Machine-learning estimates for known or invented materials (not simulated directly)

With ML-r2SCAN, we obtain for Cu2 Fe1 S2 Te2 Zn1 (P-6m2) (remark: probably metallic, and in good metals electrons carry most of the heat) a minimum lattice thermal conductivity of 0.551 W/(m K).
Calculations on Ba3 Ca1 Zn4 (P4/mmm) with ML-r2SCAN (remark: probably metallic, and in good metals electrons carry most of the heat) yield a minimum lattice thermal conductivity of 0.380 W/(m K).